fcc silver, isolated Li solute atom by ML-r²SCAN -> heat of solution from its element -0.3 eV
NbVCF₂ [P3m1, trigonal] by ML-r2SCAN+rVV10 -> bulk modulus 79 GPa
Ba2SiO4 [Pnma], Mg on Si's site by ML-r2SCAN with HSE06 band edges (remark: further charges may be stable) -> transition level above valence band (+1/0) 1.0 eV
Si8Sb6As8Te9 [P312] by ML-r2SCAN+rVV10 -> bulk modulus 30 GPa
LaZrZn4 [Pm] by ML-r²SCAN -> plasma frequency 2.9 eV
Pd(110)–1L-BiOBr interface by ML-r2SCAN+rVV10 -> unrelaxed work of separation 0.8 J/m²
aluminum zirconium hafnium yttrium oxynitride glass (Al₀.₆₈Zr₀.₁₆Hf₀.₁₁Y₀.₀₅O₀.₂₃₄N₀.₉₃₄) by ML-r2SCAN+rVV10 (remark: a learned potential made the glass) -> formation energy -1.8 eV/atom
Al(001)/ZrSiO₄(100) by ML-r2SCAN+rVV10 with HSE06 band edges -> electron barrier 1.5 eV
HgGeF₆ [P4₂/m, tetragonal], calculated at 300 K by ML-r²SCAN -> isotopically pure lattice thermal conductivity 1.6 W/(m K)
Co(0001)–1L-PbI₂ interface by ML-r2SCAN+rVV10 -> unrelaxed work of separation 0.6 J/m²
CoNiPd [C2/m, monoclinic] by ML-r²SCAN -> plasma frequency 5.9 eV
Zr₃In/InAlAs₂(110) metal-semiconductor junction by ML-r²SCAN -> interface energy -0.1 J/m²